Estimated by a model fitted to DFT

According to surrogate DFT-HSE06, the lithium-vacancy pair (Liᵢ–Va_O) in monoclinic HfO₂ has a binding energy (positive if they attract) (v_O(-1) + Li_i(+1) → v_O–Li_i(0)) of 1.24 eV.
According to surrogate DFT-HSE06, Ca on Si's site next to interstitial Cu in alpha-quartz SiO2 [P3221] has a binding energy (positive if they attract) (Fermi level at the conduction band's bottom) of -0.25 eV.